Estimated by a model fitted to DFT

ML-r2SCAN+rVV10 gives W(100) (Im-3m) on top of AgTcO4(001) (I41/a) (remark: this method failed a lab check: work of separation) a W_sep of 3.45 J/m2.

ML-r2SCAN+rVV10 gives Pm-3m Ti3InN(100) on R-3m KDyS2(0001) (remark: this method failed a lab check: work of separation) a W_sep of 0.34 J/m2.

ML-r2SCAN+rVV10 gives Fd-3m YNi2(110) on R-3 BaSnF6(01-12) (remark: this method failed a lab check: work of separation) a W_sep of 3.1 J/m2.

ML-r2SCAN+rVV10 gives a Sc(0001) coating on B-terminated AlB2(0001) (aluminium diboride type) (remark: this method has passed no lab check, and failed one on pairs that react) a W_sep of 5.02 J/m2.

ML-r2SCAN+rVV10 gives R-3c TeO3(01-12) on C2/c Nb2O5(111) a W_sep of 1.16 J/m2.

ML-r2SCAN+rVV10 predicts that K2S3(110) (Cmc21) on top of Li3PO4(100) (Pnma) has a W_sep of 0.32 J/m2.

ML-r2SCAN+rVV10 gives Y3Ge4(001) (Cmcm) on top of CoF2(100) (P42/mnm) (remark: this method failed a lab check: work of separation) a W_sep of 1.72 J/m2.

ML-r2SCAN+rVV10 gives TiN(100) (Fm-3m) on top of MgMoN2(10-10) (P63/mmc) (remark: this method failed a lab check: work of separation) a W_sep of 1.67 J/m2.

ML-r2SCAN+rVV10 gives LaMg(110) (Pm-3m) on top of Ta(100) (Im-3m) a W_sep of 2.79 J/m2.

ML-r2SCAN+rVV10 gives MnPd(001) (P4/mmm) on top of SnSe(010) (Cmcm) (remark: this method failed a lab check: work of separation) a W_sep of 1.75 J/m2.

ML-r2SCAN+rVV10 gives TaIr3(111) (Pm-3m) on top of TmMg(110) (Pm-3m) a W_sep of 3.95 J/m2.

ML-r2SCAN+rVV10 gives ScPt(110) (Pm-3m) on top of IrO2(100) (P42/mnm) a W_sep of 4.68 J/m2.

ML-r2SCAN+rVV10 gives a Ca(111) coating on LaPO4(010) (monazite type) (remark: this method failed a lab check: a work of adhesion's change between two substrates) a W_sep of 0.79 J/m2.

ML-r2SCAN+rVV10 predicts that RuAl(110) on SrF2(111) (fluorite structure) (remark: this method failed a lab check: a work of adhesion's change between two substrates) has a W_sep of 0.49 J/m2.

ML-r2SCAN+rVV10 gives Bi2Ir2O7(100) (Fd-3m) on top of TeO2(100) (P41212) (remark: this method failed a lab check: work of separation) a W_sep of 0.78 J/m2.

ML-r2SCAN+rVV10 predicts that Ba2CaWO6(001) (I4/m) on top of ZnSe(100) (F-43m) has a W_sep of 1.32 J/m2.